Estimates from a network trained on simulations for materials that may not exist (not first-principles results).

ML-r2SCAN+rVV10 run on Y5Sb4Te(310) (I4/m, tetragonal) finished: tensile surface stress averaged over directions = 1.13 N/m
ML-r2SCAN run on Mg2SiO4 (I-42m), (101) surface finished: tensile surface stress averaged over directions = -0.51 N/m
ML-r2SCAN run on Cu2O(111) (Fd-3m, cubic) finished: tensile surface stress averaged over directions = 0.44 N/m
ML-r2SCAN run on Hf2CuB2(100) (Cmmm, orthorhombic) finished: tensile surface stress averaged over directions = 2.04 N/m